ML estimates for materials that may not exist (not calculations).

| compound | symmetry | functional | maximum longitudinal piezoelectric coefficient d33* [pC/N] |
|---|---|---|---|
| boron arsenate | I-4 | ML-DFT (r2SCAN) | 3 |
| Sr4SbPO | I4mm | ML-DFT (r2SCAN) | 8 |
| Mg3Ga2Ge11Sb6As2 | P3m1 | ML-r2SCAN+rVV10 and r2SCAN | 2 |
| Cs2Sr2(CO3)3 | Cm | ML-DFT (r2SCAN) | 1 |
| Mg2SbN3 | Cmc21 | ML-DFT (r2SCAN) | 12 |
| ordered Zn0.5Hg0.5Te | I-42d | ML-r2SCAN+rVV10 and r2SCAN | 1 |
| SSe | P1 | ML-r2SCAN+rVV10 and r2SCAN | 40 |
| AgCAsH2S2 | I-42d | ML-DFT (r2SCAN) | 3 |
| LuB6O9(OH)3 | R3c | ML-DFT (r2SCAN) | 6 |
| BiSc3Te6 | Cm | ML-r2SCAN+rVV10 and r2SCAN | 10 |
| CaIn2SiN4 | I-42m | ML-DFT (r2SCAN) | 11 |
| SnH5C2AsO3 | Cc | ML-r2SCAN+rVV10 and r2SCAN | 20 |